{"compound": "KMo2SbO8", "space_group": "P-1", "system": "(010) surface, from the bulk band edges", "method": "ML-DFT (r2SCAN)", "ionization energy [eV]": 5.61}
{"compound": "BiOSe", "space_group": "I4/mmm, no. 139", "system": "(110) facet, from the bulk band edges", "method": "ML-hybrid DFT (HSE06)", "ionization energy [eV]": 5.09}